Surrogate-model predictions

Crystal, Method, Remark, Result
NbC(100) [Fm-3m]/Mo5Ge3(100) [I4/mcm], ML-estimated r2SCAN+rVV10, -, ideal work of separation (W_sep) 1.78 J/m2
P4/mmm BaNb4O6(001) on Fm-3m Au(111), ML-estimated r2SCAN+rVV10, -, ideal work of separation (W_sep) 1.34 J/m2
Nb(110) [Im-3m]/BiGaO3(001) [Pcca], ML-estimated r2SCAN+rVV10, this method failed a lab check: work of separation, ideal work of separation (W_sep) 2.15 J/m2
MgAl2C2(0001) [P-3m1]/MgMoN2(0001) [P6_3/mmc], ML-estimated r2SCAN+rVV10, -, ideal work of separation (W_sep) 1.27 J/m2
ZrIr3(110) [Pm-3m]/Ni2Ge(100) [Pnma], ML-estimated r2SCAN+rVV10, -, ideal work of separation (W_sep) 4.53 J/m2
interface between TiAl(101) and BaWO4(101), ML-estimated r2SCAN+rVV10, this method failed a lab check: a work of adhesion's change between two substrates, separation work 0.66 J/m2
interface between Zn(0001) and tetragonal zirconia-structured ZrO2(101), ML-estimated r2SCAN+rVV10, this method failed a lab check: a work of adhesion's change between two substrates, separation work 0.5 J/m2
P213 CoSi(100) on Im-3m Na(110), ML-estimated r2SCAN+rVV10, -, ideal work of separation (W_sep) 1.45 J/m2